Machine-learning estimates, not calculations

formula  symmetry  system  method  remark  result
α-quartz SiO2  -  Ca on Si's site next to Ga on Si's site  estimated HSE06  -  binding energy, neutral complex from neutral partners 1.98 eV
wurtzite GaN  P63mc  W_Ga substitutional defect adjacent to substitutional Sn on the Ga site  ML-predicted HSE06  shallow levels aren't counted  ε(+3/+2) referenced to the valence band edge 1.38 eV
monoclinic ZrO2  P21/c  C_O-V_Zr complex  surrogate HSE06  -  binding energy (positive if they attract) (C_O(+3) + v_Zr(-4) → C_O–v_Zr(-1)) 4.81 eV
rutile GeO2  -  +3 state of diffusing Ga interstitials  surrogate HSE06  -  migration barrier 0.32 eV